Surrogate-model predictions (not calculations).

Crystal & Symmetry & System & Method & Result \\
\hline
BaMn3S4 & Fm-3m, #225 & - & ML-r2SCAN & estimated band gap 1.5 eV \\
RbAgBeCl4 & P21/m, #11 & - & ML-HSE06 & estimated band gap 5.1 eV \\
GeNb2Te4 & C2/m & (111) surface & ML-r2SCAN+rVV10 & surface formation energy 0.4 J m-2 \\
Al3Tl6In3Te4Se8 & P1, #1 & - & ML-r2SCAN+rVV10 & B0 24 GPa \\
lead(111)/1L molybdenum diselenide & - & - & ML-r2SCAN+rVV10 & energy per unit area to separate the interface into unrelaxed slabs 0.4 J m-2 \\
Ti4AlN2(130) surface & Cmcm, #63 & - & ML-RPBE & *CO adsorption energy ΔE from RPBE -2.2 eV \\
scandium borate & R-3c, #167 & - & ML-r2SCAN & static dielectric constant κ 12 \\
K2Cu2MoTe4 & C2/m, #12 & - & ML-r2SCAN+rVV10 & heat of formation -0.5 eV per atom \\
Fe2Ga2Ge & P-3m1, #164 & - & ML-r2SCAN+rVV10 & B0 120 GPa \\
CaIrO4 & C2/c & at 300 K & ML-r2SCAN & lattice thermal conductivity κ_pure of isotopically pure material 5 W/mK \\
YTi8Mo4Ru7 & I4mm & - & ML-r2SCAN & intraband plasma frequency 3.7 eV \\
Ti5In2Se10 & Cmcm, #63 & V_Se^0 defect, under selenium-rich conditions & ML-r2SCAN+rVV10 & defect formation energy 2.7 eV \\